Surrogate-model predictions

- Ag(111) on BN(0001) (layered boron nitride structure): ML-r2SCAN+rVV10 (remark: this method failed its lab check) work of separation (WoS) 0.45 J/m2
- P-3m1 PtTe2(0001) on Pnma SrGd2O4(001): ML-r2SCAN+rVV10 (remark: this method failed a lab check: work of separation) work of interfacial separation 0.47 J/m2
- P-6m2 TaN(10-10) on Pm-3m BaSnO3(110): ML-r2SCAN+rVV10 (remark: this method failed a lab check: work of separation) work of interfacial separation 1.92 J/m2
- hexagonal Mn₅Ge₃(101̄0)/cubic BeTe(110): ML-r2SCAN+rVV10 (remark: this method failed a lab check: work of separation) work of interfacial separation 0.88 J/m2
- orthorhombic Ni₃B(010)/cubic Cu(110): ML-r2SCAN+rVV10 work of interfacial separation 4.13 J/m2
- hexagonal Pt₂Si₃(101̄0)/tetragonal AuI(001): ML-r2SCAN+rVV10 (remark: this method failed a lab check: work of separation) work of interfacial separation 0.33 J/m2
- tetragonal CdSiAs₂(101)/cubic AlAs(110): ML-r2SCAN+rVV10 work of interfacial separation 0.75 J/m2
- cubic DyH₂(111)/trigonal SiTe₂(011̄1): ML-r2SCAN+rVV10 work of interfacial separation 1.43 J/m2
- P-3m1 Sm2O2S(0001) on Cmcm BaZnOS(110): ML-r2SCAN+rVV10 work of interfacial separation 1.09 J/m2
- cubic HgPo(100)/cubic VN(100): ML-r2SCAN+rVV10 work of interfacial separation 1.1 J/m2
- rhombohedral BaGeF₆(101̄0)/cubic K₂SnCl₆(100): ML-r2SCAN+rVV10 work of interfacial separation 0.47 J/m2
- P63/mmc Pm(0001) on Fd-3m PrPt2(110): ML-r2SCAN+rVV10 work of interfacial separation 3.18 J/m2
- monoclinic Al₂O₃(100)/cubic NaBr(100): ML-r2SCAN+rVV10 work of interfacial separation 0.27 J/m2
- cubic NbC(100)/tetragonal CaMoO₄(001): ML-r2SCAN+rVV10 (remark: this method failed a lab check: work of separation) work of interfacial separation 0.8 J/m2
- trigonal Hf₂N₂S(0001)/rhombohedral Ca₂Pt₃O₈(0001): ML-r2SCAN+rVV10 work of interfacial separation 0.55 J/m2
- Fm-3m Au(110) on Fm-3m DyH2(110): ML-r2SCAN+rVV10 work of interfacial separation 2.57 J/m2
- cubic AlP(110)/cubic ZnRh₂O₄(111): ML-r2SCAN+rVV10 work of interfacial separation 1.89 J/m2
- cubic Sc₃InN(111)/orthorhombic Cu₃Sn(001): ML-r2SCAN+rVV10 work of interfacial separation 2.57 J/m2
- cubic SrMg(110)/orthorhombic Fe₃Al₂Si₄(010): ML-r2SCAN+rVV10 work of interfacial separation 2.2 J/m2
- Pm-3m Cu3Au(100) on Fm-3m TbTe(100): ML-r2SCAN+rVV10 work of interfacial separation 1.78 J/m2
- cubic ScPt₃(110)/hexagonal Li₃N(101̄0): ML-r2SCAN+rVV10 (remark: this method failed a lab check: work of separation) work of interfacial separation 2.36 J/m2
- cubic TbMg(110)/orthorhombic Ge₂ON₂(100): ML-r2SCAN+rVV10 (remark: this method failed a lab check: work of separation) work of interfacial separation 3.73 J/m2
- cubic HoMg(110)/tetragonal WSi₂(001): ML-r2SCAN+rVV10 work of interfacial separation 3.4 J/m2
- tetragonal ThCl₄(101)/cubic KCl(100): ML-r2SCAN+rVV10 work of interfacial separation 0.21 J/m2